Estimated by a model fitted to DFT

Task: estimate the ML-HSE06 result for a Sr-for-Zr substitution complexed with an O vacancy in ordered Hf0.5Zr0.5O2 (Pc) (an ordered alloy).
Answer: complex binding energy for Fermi level at the host's own trapped hole's level (> 0 is attractive) 0.54 eV

Task: estimate the ML-HSE06 result for C on O's site next to a vacancy of Zr in monoclinic ZrO2 (P21/c) (remark: shallow levels aren't counted).
Answer: (-2/-1) double acceptor level above the valence band 4 eV

Task: estimate the ML-predicted HSE06 result for an In-for-Al substitution complexed with Cl at an interstitial site in corundum (Al2O3) (remark: shallow levels aren't counted).
Answer: (-1/0) acceptor level below the conduction band 3.73 eV

Q: What does ML-HSE06 give for a Li-for-Hf substitution complexed with a P-for-O substitution in monoclinic HfO2 (remark: shallow levels aren't counted)?
A: The (-4/-2) transition level above the valence band is 3.6 eV.

Q: What does estimated HSE06 give for an Ag-for-Si substitution complexed with a Mg-for-Si substitution in low quartz (SiO2)?
A: The complex binding energy for Ag_Si^{0} + Mg_Si^{+1} ⇌ (Ag_Si-Mg_Si)^{+1} (> 0 is attractive) is 2.7 eV.

Q: What does ML-HSE06 give for Re on Mo's site next to Y on Mo's site in 2H-MoS2 (P63/mmc) (remark: shallow levels aren't counted)?
A: The acceptor ionization energy (-1/0) is 0.23 eV.

Task: estimate the estimated HSE06 result for a Zn-for-Sn substitution complexed with Na at an interstitial site in alpha-SnO.
Answer: complex binding energy for Zn_Sn^{0} + Na_i^{+1} ⇌ (Zn_Sn-Na_i)^{+1} (> 0 is attractive) 0.23 eV

Task: estimate the ML-estimated HSE06 result for a S-for-O substitution complexed with an In vacancy in bixbyite In2O3 (Ia-3) (remark: shallow levels aren't counted).
Answer: (+3/+5) transition level below the conduction band 1.2 eV

Q: What does estimated HSE06 give for Pd on Si's site next to interstitial Na in diamond cubic Si (Fd-3m)?
A: The complex binding energy for Pd_Si^{0} + Na_i^{+1} ⇌ (Pd_Si-Na_i)^{+1} (> 0 is attractive) is 0.24 eV.

Task: estimate the surrogate HSE06 result for a Lu-for-Ga substitution complexed with a N vacancy in GaN.
Answer: complex binding energy for neutral defects (> 0 is attractive) 0.78 eV

Task: estimate the ML-HSE06 result for an Au-for-Si substitution complexed with an Au-for-Si substitution in 3C-SiC (F-43m) (remark: shallow levels aren't counted).
Answer: (-3/-2) triple acceptor level above the valence band 2.01 eV

Task: estimate the ML-predicted HSE06 result for Sc on In's site next to Sn on Ga's site in InGaZnO4 (P2/m) (an ordered alloy).
Answer: complex binding energy for E_F at the CBM (> 0 is attractive) 0.05 eV

Q: What does ML-HSE06 give for Ga-vacancy-assisted migration of Ga-site Ta in β-Ga2O3 (C2/m) (q = -1)?
A: The migration barrier is 2.78 eV.

Task: estimate the ML-estimated HSE06 result for a Ge-for-Si substitution complexed with Na at an interstitial site in Si2N2O (Cmc2_1).
Answer: complex binding energy for neutral defects (> 0 is attractive) 1.39 eV

Q: What does ML-predicted HSE06 give for a C-for-N substitution complexed with a Sr-for-Si substitution in β-Si3N4 (remark: shallow levels aren't counted)?
A: The (-3/-2) triple acceptor level above the valence band is 3.88 eV.

Q: What does ML-HSE06 give for W on B's site next to interstitial Be in h-BN (P63/mmc) (remark: shallow levels aren't counted)?
A: The (+1/+3) transition level above the valence band is 1.59 eV.

Q: What does ML-predicted HSE06 give for a Be-for-W substitution complexed with a Mo-for-W substitution in 2H-WSe2 (remark: shallow levels aren't counted)?
A: The (-2/-1) double acceptor level above the valence band is 0.66 eV.

Task: estimate the surrogate HSE06 result for Li on Zr's site next to Re on Si's site in ZrSiO4 (I41/amd).
Answer: complex binding energy for Li_Zr^{-3} + Re_Si^{+3} ⇌ (Li_Zr-Re_Si)^{0} (> 0 is attractive) 3.34 eV

Q: What does ML-HSE06 give for a C-for-O substitution complexed with a W-for-La substitution in hexagonal La2O3 (P-3m1)?
A: The complex binding energy for C_O^{-2} + W_La^{+1} ⇌ (C_O-W_La)^{-1} (> 0 is attractive) is 2.13 eV.

Task: estimate the ML-predicted HSE06 result for an Y-for-Al substitution complexed with Fe at an interstitial site in AlN (remark: shallow levels aren't counted).
Answer: acceptor ionization energy (-1/0) 5.59 eV

Task: estimate the estimated HSE06 result for a La-for-Cu substitution complexed with an Y-for-Cu substitution in cuprite (Cu2O) (remark: shallow levels aren't counted).
Answer: (+1/+2) double donor level above the valence band 1.31 eV

Q: What does ML-HSE06 give for a Re-for-Ga substitution complexed with interstitial Sb in GaSb (remark: shallow levels aren't counted)?
A: The donor ionization energy (0/+1) is 0.34 eV.

Task: estimate the ML-HSE06 result for S on O's site next to interstitial Hf in HfSiO4 (I41/amd).
Answer: complex binding energy for S_O^{0} + Hf_i^{0} ⇌ (S_O-Hf_i)^{0} (> 0 is attractive) 1.05 eV

Q: What does surrogate r²SCAN give for Pd_i migration in Ge (q = +1)?
A: The migration barrier is 0.13 eV.

Task: estimate the surrogate HSE06 result for Be on In's site next to Mn on In's site in zinc-blende InP (F-43m).
Answer: complex binding energy for neutral defects (> 0 is attractive) 0.53 eV

Task: estimate the ML-estimated HSE06 result for a F-for-S substitution complexed with a W vacancy in 2H-WS2.
Answer: complex binding energy for F_S^{0} + V_W^{-1} ⇌ (F_S-V_W)^{-1} (> 0 is attractive) 2.43 eV

Q: What does estimated HSE06 give for a Ba-for-Ga substitution complexed with a Cu-for-Ga substitution in GaAs?
A: The complex binding energy for Ba_Ga^{+1} + Cu_Ga^{0} ⇌ (Ba_Ga-Cu_Ga)^{+1} (> 0 is attractive) is 0.64 eV.

Task: estimate the ML-r²SCAN result for Au_i migration in rhombohedral AlLaO3 (R-3c) (q = +1).
Answer: migration barrier 1.15 eV

Q: What does ML-r²SCAN give for S_i migration in ZnSe (q = 0)?
A: The migration barrier is 0.65 eV.

Q: What does ML-HSE06 give for a Sb-for-Al substitution complexed with a W-for-Al substitution in AlAs?
A: The complex binding energy for Sb_Al^{+2} + W_Al^{+1} ⇌ (Sb_Al-W_Al)^{+3} (> 0 is attractive) is -0.44 eV.

Q: What does ML-r²SCAN give for Zr migration by the interstitial mechanism in YOF (R-3m) (rhombohedral, charge 0)?
A: The migration barrier is 1.54 eV.